formula	space group	system	theory	remark	result
SnGaSbSe glass (atomic ratio Sn:Ga:Sb:Se = 26:14:9:51)	-	-	ML-r2SCAN with HSE06's shift	a learned potential made the glass; this method failed a lab check	predicted E_g (Tauc) 0.95 eV
a-Si0.9Lu0.1O1.95/Ge	-	-	ML-r2SCAN with hybrid band edges	a learned potential made the glass; this method failed a lab check	conduction-band offset ΔE_c (insulator relative to the semiconductor) 4.23 eV
Ag3Ir3Rh4	I4/mmm, #139	-	ML-DFT (r2SCAN)	-	heat of formation 0.07 eV per atom
NaCrV4O12	C2/c, #15	-	ML-DFT (r2SCAN)	-	static dielectric constant κ 10.4
CdAlSbSe	Pmn21, #31	(120) slab	ML-DFT (r2SCAN)	-	ionization potential (IP) 5.33 eV
Ti3Cu4/3C-SiC(001) Schottky contact	-	-	ML-r2SCAN with HSE06 band edges	this method failed a lab check	φ_Bn 0.21 eV
Na2InAlSn4	Cc, #9	temperature: 300	ML-r2SCAN+rVV10	-	average LTC at 300 K excluding isotope scattering, from r2SCAN Boltzmann transport calculations 0.86 W/(m K)
TaC(100)–monolayer arsenene interface	-	-	ML-r2SCAN+rVV10	-	ideal work of separation (unrelaxed) 0.93 J/m²